1. Au (I4/mmm, No. 139), isolated Ca solute atom: ML-r2SCAN heat of solution from its element -2.11 eV
2. Cu (Fm-3m), dilute Sr solute: ML-r2SCAN heat of solution from its element 2.96 eV